Machine-learning estimates, not calculations

## hafnon (HfSiO4), nearest-neighbour pair of a single Sb atom replacing Hf and the B_Si substitutional defect
estimated HSE06 results
remark: shallow levels aren't counted
+1/0 ionization level above the VBM: 0.71 eV

## β-Ga2O3, calcium atom occupying a gallium site next to the gallium vacancy
estimated HSE06 results
binding energy associated with Ca_Ga(-1) + v_Ga(0) → Ca_Ga–v_Ga(-1): 0.73 eV

## cubic GaSb, Li_Ga-Zr_Ga pair
surrogate HSE06 results
equilibrium binding energy at the valence band's top: 0.47 eV

## monoclinic ZrO2, Ba on the Zr sublattice as a nearest neighbour of an extra H atom between lattice sites
estimated HSE06 results
complex binding energy for total charge -3: 0.13 eV

## anatase TiO2 (space group I41/amd), F-on-O substitution immediately neighbouring Fe occupying one Ti site
surrogate HSE06 results
equilibrium binding energy at the host's own trapped hole's level: -0.05 eV

## rock-salt MgO, Ni_Mg with a neighbouring V_Mg [0]
ML-r2SCAN results
long-range migration barrier: 2.53 eV

## ZnTe (space group F-43m), first-neighbour pair formed by Fe on the Zn sublattice and Sc substituting for Zn
estimated HSE06 results
Fermi-level-dependent binding energy at the conduction band's bottom: 0.14 eV

## α-quartz SiO2, Na replacing a Si atom beside a Br_O substitution
surrogate HSE06 results
remark: shallow levels aren't counted
ε(-1/-2) referenced to the valence band edge: 4.13 eV

## NiSi (space group Pnma), Cd(Ni) diffusing via V(Ni), orthorhombic
ML-r2SCAN results
hopping barrier for long-range diffusion: 2.44 eV

## Hf0.5Zr0.5O2 in hafnia's polar orthorhombic form, with Hf and Zr in alternate (001) planes, S replacing an O atom next to Ta substituting for Hf
estimated HSE06 results
pair binding energy (S_O(+4) + Ta_Hf(+1) → S_O–Ta_Hf(+5)): -0.35 eV

## fcc Cu, P_Cu–V_Cu pair
ML-predicted r2SCAN results
energy barrier for diffusion (excluding formation): 0.88 eV

## hexagonal La2O3 (space group P-3m1), magnesium in place of one lanthanum atom paired with nitrogen at an oxygen site
surrogate HSE06 results
remark: shallow levels aren't counted
transition level for +1/-1 relative to the VBM: 2.38 eV

## wurtzite GaN (space group P63mc), nearest-neighbour pair of one Zn atom in place of a host Ga atom and a single La atom replacing Ga
surrogate HSE06 results
remark: shallow levels aren't counted
0/-1 level, VBM-referenced: 0.8 eV

## zinc-blende InP, complex of C in place of one P atom and an Y atom occupying an In site
estimated HSE06 results
remark: shallow levels aren't counted
ε(0/-1) above the valence band maximum: 0.06 eV

## monoclinic HfO2, Cd substituting for Hf as a nearest neighbour of one Sr atom in place of a host Hf atom
ML-predicted HSE06 results
remark: shallow levels aren't counted
CBM-referenced depth of ε(-2/-4): 3.56 eV

## c-BN, single Ga atom replacing N next to an extra K atom between lattice sites
ML-estimated HSE06 results
remark: shallow levels aren't counted
transition level below conduction band (+1/0): 3.4 eV

## AlN (space group P63mc), Mn interstitial, q = +2, wurtzite
ML-estimated r2SCAN results
migration energy: 2.08 eV

## wurtzite ZnO (space group P63mc), single F interstitial with Be occupying one Zn site as its nearest neighbour
ML-predicted HSE06 results
remark: shallow levels aren't counted
0/-1 level relative to the VBM: 1.12 eV

## corundum (Al2O3), C_Al substitution next to interstitial Cu
surrogate HSE06 results
remark: shallow levels aren't counted
0/-2 thermodynamic level below the CBM: 2.62 eV

## fluorite CaF2, Lu on Ca's site next to Zn on Ca's site
estimated HSE06 results
binding energy for E_F pinned at mid-gap: 0.19 eV

## ZrN (space group Fm-3m), B migration by the vacancy mechanism, rock-salt, on N's site, paired with a vacancy of N
ML-estimated r2SCAN results
migration enthalpy: 4.1 eV

## tetragonal SrTiO3 (space group I4/mcm), Ta occupying one Sr site with the H_i defect as its nearest neighbour
ML-predicted HSE06 results
binding energy (positive if they attract) (between neutral defects): 0.26 eV

## diamond, extra, interstitial O atom beside a Cu atom occupying a C site
ML-predicted HSE06 results
remark: shallow levels aren't counted
transition level above valence band (+1/0): 0.73 eV

## cubic boron monoarsenide (space group F-43m), complex formed by nitrogen in an interstitial position and vanadium in an interstitial position
ML-estimated hybrid DFT (HSE06) results
remark: shallow levels aren't counted
(0/+) CTL above the VBM: 0.07 eV

## zinc-blende GaAs, Fe on the Ga sublattice next to one O atom in an interstitial position
surrogate HSE06 results
remark: shallow levels aren't counted
0/-1 level relative to the VBM: 0.5 eV

## silicon, Se_Si substitutional defect with the K interstitial as its nearest neighbour
ML-HSE06 results
remark: shallow levels aren't counted
ε(+2/+1) referenced to the valence band edge: 0.24 eV

## AlAs, Be interstitial in the +2 charge state, zinc-blende
ML-HSE06 results
rate-limiting migration barrier: 0.48 eV

## rhombohedral LaAlO3, complex of a Mn_La substitution and an extra, interstitial sodium atom
estimated HSE06 results
remark: shallow levels aren't counted
thermodynamic charge transition level (+1/0) from the valence band: 1.87 eV

## crystalline InGaZnO4, with Ga and Zn ordered in rows, S at an O site next to a Sc_In substitution
ML-predicted HSE06 results
remark: shallow levels aren't counted
CBM-referenced depth of ε(+2/0): 1.77 eV

## GeO2 (space group P42/mnm), Ca_Ge–V_Ge pair, q = -6, rutile
ML-predicted HSE06 results
migration barrier: 2.51 eV

## 4H-SiC, Sc atom occupying a C site beside substitutional Ga on the Si sublattice
ML-predicted HSE06 results
binding energy (positive if they attract) (Fermi level at the conduction band's bottom): -0.67 eV

## 2H-WS2 (space group P63/mmc), Ta_W-Cr_i complex
estimated HSE06 results
binding energy of the complex formed via Ta_W(-1) + Cr_i(+2) → Ta_W–Cr_i(+1): 1.13 eV